Estimated by a model fitted to DFT

At the surrogate HSE06 level, Ba on the In site paired with an In vacancy in InGaZnO4 in P2/m (an ordered alloy) (remark: shallow levels aren't counted) shows a location of ε(+1/0) above the valence band edge of 0.7 eV.

According to ML-HSE06, a missing oxygen atom beside tellurium at an oxygen site in hexagonal La2O3 in P-3m1 (remark: shallow levels aren't counted) has a ε(0/-2) referenced to the valence band edge of 4.91 eV.

According to estimated HSE06, Fe on Si's site next to Ta on Si's site in HfSiO4 in I41/amd (remark: shallow levels aren't counted) has a (-2/-3) level measured from the valence band maximum of 6.48 eV.

At the ML-predicted HSE06 level, the nearest-neighbour configuration of one P atom in place of a host Hf atom and one I atom in place of a host O atom in monoclinic HfO2 in P21/c (remark: shallow levels aren't counted) shows an energy of the -2/-4 transition above the valence band top of 5.38 eV.

According to ML-predicted HSE06, interstitial Be next to interstitial Cl in 2H-WSe2 in P63/mmc (remark: shallow levels aren't counted) has a +1/0 ionization level above the VBM of 1.29 eV.

At the ML-HSE06 level, a nearest-neighbor pair of phosphorus substituting for nitrogen and substitutional niobium on the aluminum sublattice in 2H-AlN (remark: shallow levels aren't counted) shows a thermodynamic +2/+1 level above the valence band of 2.95 eV.

According to ML-predicted HSE06, Ti at a site normally held by Al and one P atom in place of a host O atom on neighbouring sites in rhombohedral LaAlO3 (remark: shallow levels aren't counted) has a +6/+4 level, VBM-referenced of 1.25 eV.

According to ML-HSE06, In on Ga's site next to interstitial Fe in wurtzite GaN (remark: shallow levels aren't counted) has a transition level above valence band (+2/+1) of 0.88 eV.